# Neural-network predictions for possibly hypothetical materials

Compound & Symmetry & System & Theory & Remark & Result \\
\hline
CsPO$_2$(SO$_4$) & Pbcm, No. 57 & - & an ML model of an optimally tuned hybrid with spin-orbit coupling & - & predicted band gap E$_g$ 9.6 eV \\
amorphous Ge$_{15.5}$Y$_{12.9}$La$_{8.5}$O$_{63.1}$ & - & - & ML-hybrid DFT (HSE06) & a learned potential made the glass & predicted band gap E$_g$ including band-tail states 5.0 eV \\
Sr6Sn4Pd5O15 & F222 & - & ML-DFT (r2SCAN) & - & predicted band gap E$_g$ 0.5 eV \\
Bi$_2$Se$_2$S & Pnma, No. 62 & 300 K & ML-r2SCAN+rVV10 & - & k$_L$ (no isotope scattering) 1.0 W/m·K \\